Estimated by a model fitted to DFT

compound	functional	remark	work of separation [J/m²]
orthorhombic BaSiO$_3$(001) covered by cubic PbS(110)	ML-predicted r²SCAN+rVV10	-	0.5
hexagonal Zr$_3$Al$_3$C$_5$(0001) covered by fcc Al(111)	ML-predicted r²SCAN+rVV10	-	2
tetragonal MnPd(001) covered by tetragonal Zr$_2$Si(211)	ML-predicted r²SCAN+rVV10	-	3.5
In(101) on HfO2(001) (baddeleyite structure)	ML-predicted r²SCAN+rVV10	this method failed a lab check: a work of adhesion's change between two substrates	0.7